Machine-learning estimates, not calculations

## B1 magnesium monoxide, complex of calcium incorporated on the magnesium sublattice and selenium incorporated on the oxygen sublattice
surrogate HSE06 results
binding energy for E_F at the VBM (> 0 is attractive): 0.26 eV

## 4H-carborundum, complex of aluminum incorporated on the silicon sublattice and a fluorine interstitial
surrogate HSE06 results
binding energy for (Al_Si-Fᵢ)′′ formed from Al_Si′ + Fᵢ′ (> 0 is attractive): -0.27 eV

## m-hafnium(IV) oxide, complex of a vacant hafnium site and a vacant hafnium site
estimated HSE06 results
binding energy for (Va_Hf-Va_Hf)× formed from Va_Hf× + Va_Hf× (> 0 is attractive): 1.13 eV

## germanium-I, complex of substitutional tin and a copper interstitial
estimated HSE06 results
binding energy for (Sn_Ge-Cuᵢ)• formed from Sn_Ge× + Cuᵢ• (> 0 is attractive): 0 eV